rhombohedral PrAlO3(0001) grown on monoclinic ZnWO4(110), lattice match 2 by ML-r2SCAN+rVV10 with HSE06 band edges (remark: 4f levels left out) => valence band offset (PrAlO3 relative to ZnWO4) 0.4 eV